# Learned estimates of DFT results for real and hypothetical materials (not simulated directly)

We ran ML-r²SCAN+rVV10 on the LiNbO<sub>3</sub>(11−20)/V(110) interface (remark: this method failed a lab check) and found that its interfacial work of separation is 3.03 J/m2.